README: all listed values are machine-learned estimates of what the stated method would give and should not be cited as calculations or measurements. Some random noise has been added.

For the Co_Ge-F_i associate in α-quartz germania (P3121), we find the surrogate DFT-HSE06 E_bind (neutral pair from neutral constituents, energy cost of separating the pair) to be 2.4 eV.
System: the (Mo<sub>i</sub>–Al<sub>i</sub>) defect complex in cuprite (Cu<sub>2</sub>O); functional: surrogate DFT-HSE06; E<sub>b</sub> for neutral defects (energy cost of separating the pair): 1.9 eV.
The surrogate DFT-HSE06 functional places the binding energy E_b (positive = bound) for neutral pair from neutral constituents for the C_i-Cu_i associate in zircon (ZrSiO4) at 3.6 eV.
We consider the germanium–rhenium complex (Ge(Ga)–Re(Ga)) in IGZO (P2/m, ordered alloy), for which the surrogate DFT-HSE06 binding energy Eb for neutral defects (energy cost of separating the pair) is 0.03 eV.
The entry for P on O's site next to interstitial Pd in Cu2O (Pn-3m) records the surrogate DFT-HSE06 pairing energy (neutral defects, isolated defects minus complex) as 2.13 eV.
